Surrogate-model predictions

When Fm-3m Rb2O(110) on Aea2 Si2CN4(100) is calculated with ML-estimated r2SCAN+rVV10, the separation work is 1.5 J m⁻².

We ran ML-estimated r2SCAN+rVV10 on TbHg(111) on Ti3O(0001) and found that its separation work is 3.2 J m⁻².

We ran ML-estimated r2SCAN+rVV10 on Ga(010) on Al-ended Ta2AlC(0001) (211 MAX structure) (remark: this method has passed no lab check, and failed one on pairs that react) and found that its ideal work of separation (W_sep) is 2.4 J m⁻².

We ran ML-estimated r2SCAN+rVV10 on tetragonal MoO2(101) on Ni3B(010) and found that its separation work is 2.8 J m⁻².

When Ti3AlC(100) on Cu15Si4(100) is calculated with ML-estimated r2SCAN+rVV10, the separation work is 3.2 J m⁻².

When bcc W(100) on Ti3B4(001) is calculated with ML-estimated r2SCAN+rVV10, the separation work is 7.2 J m⁻².

We ran ML-estimated r2SCAN+rVV10 on BaSnO3(100) on RbO(001) and found that its separation work is 0.7 J m⁻².

When RhSi(100) on TaGe2(10-10) is calculated with ML-estimated r2SCAN+rVV10, the separation work is 2.7 J m⁻².

When Pt(111) on NbIr(100) is calculated with ML-estimated r2SCAN+rVV10, the separation work is 5.3 J m⁻².

We ran ML-estimated r2SCAN+rVV10 on Re(0001) on IrO2(110) and found that its separation work is 3.3 J m⁻².

We ran ML-estimated r2SCAN+rVV10 on YRh2(110) on BaCeO3(001) (remark: this method failed a lab check: work of separation) and found that its separation work is 2 J m⁻².

We ran ML-estimated r2SCAN+rVV10 on Hf(0001) on top of Mo-ended Mo3Si(001) (remark: this method has passed no lab check, and failed one on pairs that react) and found that its ideal work of separation (W_sep) is 4.2 J m⁻².

We ran ML-estimated r2SCAN+rVV10 on TaAs(001) on TmN(100) (remark: this method failed a lab check: work of separation) and found that its separation work is 4.6 J m⁻².

We ran ML-estimated r2SCAN+rVV10 on Ta2Ni(110) on BiNbO4(010) (remark: this method failed a lab check: work of separation) and found that its separation work is 3 J m⁻².

We ran ML-estimated r2SCAN+rVV10 on Pm-3m BaMoO3(110) on Pbam Bi2Al4O9(010) (remark: this method failed a lab check: work of separation) and found that its separation work is 0.9 J m⁻².

When SrMg2As2(0001) on PbI2(0001) [4H polytype] is calculated with ML-estimated r2SCAN+rVV10, the separation work is 0.3 J m⁻².

We ran ML-estimated r2SCAN+rVV10 on Fm-3m CoSi2(111) on Fm-3m Co2MnSi(111) and found that its separation work is 6 J m⁻².

We ran ML-estimated r2SCAN+rVV10 on InTe(111) on MoP(10-11) and found that its separation work is 1.9 J m⁻².

When SrSn(010) on hexagonal CdS(10-10) is calculated with ML-estimated r2SCAN+rVV10 (remark: this method failed a lab check: work of separation), the separation work is 0.8 J m⁻².

We ran ML-estimated r2SCAN+rVV10 on P2/c ScNbO4(010) on P42/nmc HfO2(001) and found that its separation work is 2.7 J m⁻².

We ran ML-estimated r2SCAN+rVV10 on NdCd(110) on LaCd(100) and found that its separation work is 1.8 J m⁻².

When TaB2(0001) on Be(0001) is calculated with ML-estimated r2SCAN+rVV10, the separation work is 4.5 J m⁻².

When YZn(100) on PdHg(101) is calculated with ML-estimated r2SCAN+rVV10, the separation work is 2.8 J m⁻².

We ran ML-estimated r2SCAN+rVV10 on V2B3(010) on Os(10-11) and found that its separation work is 5.8 J m⁻².